Surrogate-model predictions

| compound | functional | remark | work of separation [J/m²] |
|---|---|---|---|
| I4<sub>1</sub>md TaP(001) on top of F-43m ZnSe(110) | ML-r2SCAN+rVV10 | this method failed a lab check: work of separation | 2.32 |
| I4/m Nb<sub>5</sub>Te<sub>4</sub>(110) on top of I-42d SiO<sub>2</sub>(100) | ML-r2SCAN+rVV10 | this method failed a lab check: work of separation | 1.12 |
| P4/mmm TaRu(101) on C2/m TaSb2(20-1) | ML-r2SCAN+rVV10 | - | 3.02 |
| Pm-3n Nb<sub>3</sub>Te(110) on top of P6<sub>3</sub>/mmc Ti<sub>2</sub>AlC(0001) | ML-r2SCAN+rVV10 | - | 3.91 |
| P-4m2 InGaAs<sub>2</sub>(001) [zincblende (100)] on top of P4/nmm ThOTe(001) | ML-r2SCAN+rVV10 | - | 0.53 |
| Pmn21 Ag3PS4(100) on P63/mmc GaS(0001) | ML-r2SCAN+rVV10 | - | 0.27 |
| Pm-3m PrCd(100) on top of P4mm BaTiO<sub>3</sub>(100) | ML-r2SCAN+rVV10 | this method failed a lab check: work of separation | 2.83 |
| P6<sub>3</sub>/mmc PtSn(10-10) on top of P-3m1 MgO<sub>2</sub>H<sub>2</sub>(0001) | ML-r2SCAN+rVV10 | this method failed a lab check: work of separation | 0.35 |
| P4/mmm TiAl(001) on top of F-43m HoNiSb(110) | ML-r2SCAN+rVV10 | this method failed a lab check: work of separation | 3.08 |
| Fd-3m Pd<sub>13</sub>Te<sub>3</sub>(111) on top of P4/mmm NbRu(111) | ML-r2SCAN+rVV10 | - | 4.81 |
| I4/mcm CuAl<sub>2</sub>(110) on top of Pm-3m CuAu<sub>3</sub>(111) | ML-r2SCAN+rVV10 | - | 2.79 |
| I4/mcm W<sub>2</sub>B(001) on top of Pnnm NiSb<sub>2</sub>(010) | ML-r2SCAN+rVV10 | - | 2.83 |